Estimates, from a fitted model

# ML-estimated fundamental gap [eV]; ML-estimated Debye temperature [K]; ML-estimated volume per atom [Å³]
P$_{1.6}$Ge$_{0.4}$Se is 1.7 218 25
Mg3TeO6 is 4.6 615 10.7
AuCsBr₄ is 1.9 97.2 36
CaHgSnTe4 [Ama2] is 0.9 142 33
Zn$_{4}$Bi$_{2}$Br$_{3}$ is 1.4 153 28
Rb$_{2}$HfH$_{4}$Br$_{2}$ is 4.0 180 21
Fe$_{1.8}$Mn$_{0.2}$O$_{3}$ [R-3c] is 2.0 572 10.1
AgYGeS4 is 2.6 259 22
VFeS$_{6}$Zn$_{2}$ is 1.4 286 20
NaTbGeO$_{4}$ is 5.0 393 14.1
CdCu2Sn0.92Ge0.08Se4 is 1.0 223 24
BaZrSe3 is 1.1 223 28
RbCd(AlO$_{2}$)$_{3}$ is 4.7 437 13.6
PrMgAsO is 2.0 362 19.5
Cd$_{0.91}$Be$_{0.09}$Te is 1.7 165 32
Al$_{2}$BP$_{3}$O$_{12}$ [P6$_{3}$/m] is 8.3 578 11.9
ZnS$_{0.95}$Se$_{0.05}$ is 3.5 339 19.9
Cd$_{4}$As$_{2}$Cl$_{3}$ is 1.9 177 26
WSn$_{2}$O$_{6}$ is 2.3 345 13.6
SmCs₃Se₃O₁₂ is 4.8 217 19.2
AgInSSe is 1.6 184 26
Cs$_{2}$ZnNb$_{2}$Se$_{11}$ is 1.5 164 30
Cu$_{0.32}$Bi$_{1.2}$Sb$_{0.8}$Se$_{3}$ is 0.71 170 27
Co2MoH2Pb2O8 is 2.4 269 13.0
P$_{0.85}$Sb$_{0.15}$ is 0.31 285 21
MnAs$_{1.5}$P$_{0.5}$O$_{7}$ is 2.1 460 12.5
KSc(SO$_{3}$)$_{2}$ is 5.6 348 15.1
TlSbPbS$_{1.55}$Se$_{1.45}$ [Pmn2$_{1}$] is 1.0 154 27
Bi$_{1.12}$Sb$_{0.88}$Te$_{1.37}$Se$_{1.63}$ is 0.22 175 30
B$_{0.01}$Te$_{0.99}$ is 0.39 148 34
TiO$_{0.2}$S$_{1.8}$ is 0.56 342 18.6
SrSeF is 2.0 273 21